Surrogate-model predictions

ML-estimated r2SCAN+rVV10 run on P63/mmc La(0001) on Fm-3m SrO(100) (remark: this method failed a lab check: work of separation) finished: work of separation (WoS) = 0.9 J/m2
ML-estimated r2SCAN+rVV10 run on film of La(111) on Fe2P-structured Pd2Si(10−11) (remark: this method has passed no lab check, and failed one on pairs that react) finished: interfacial cleavage energy = 3.03 J/m2
ML-estimated r2SCAN+rVV10 run on Cmcm ScGe(111) on P63/m Nb3Te4(10-10) finished: work of separation (WoS) = 1.3 J/m2
ML-estimated r2SCAN+rVV10 run on hexagonal NbN(10-11)/YMg(100) stack finished: work of separation (WoS) = 3.21 J/m2
ML-estimated r2SCAN+rVV10 run on A15 W(111)/TbHg(100) stack finished: work of separation (WoS) = 4 J/m2
ML-estimated r2SCAN+rVV10 run on Pd(100)/Tc(0001) stack finished: work of separation (WoS) = 4.63 J/m2
ML-estimated r2SCAN+rVV10 run on HfSi(001)/Ta(100) stack finished: work of separation (WoS) = 4 J/m2
ML-estimated r2SCAN+rVV10 run on Nb3Te(100)/HfS3(001) stack (remark: this method failed a lab check: work of separation) finished: work of separation (WoS) = 2.32 J/m2
ML-estimated r2SCAN+rVV10 run on CuAu(101) on NiSi(210) (MnP structure) (remark: this method has passed no lab check, and failed one on pairs that react) finished: interfacial cleavage energy = 2.61 J/m2
ML-estimated r2SCAN+rVV10 run on RbN3(100)/Bi2Se3(0001) stack finished: work of separation (WoS) = 0.23 J/m2
ML-estimated r2SCAN+rVV10 run on tetragonal MoO2(001)/BAs(110) stack (remark: this method failed a lab check: work of separation) finished: work of separation (WoS) = 1.54 J/m2
ML-estimated r2SCAN+rVV10 run on film of Ti(0001) on rutile-structured RuO2(101) (remark: this method has passed no lab check, and failed one on pairs that react) finished: interfacial cleavage energy = 7.08 J/m2